Properties predicted by machine learning (not calculations)

## amorphous Ta59Bi28Si13 oxide
ML-r2SCAN results
remark: a learned potential made the glass
static dielectric constant ε_0: 18.9

## Ta4Co3Se12 [P-1], (010) slab
ML-r²SCAN+rVV10 results
γ_surf: 0.26 J m-2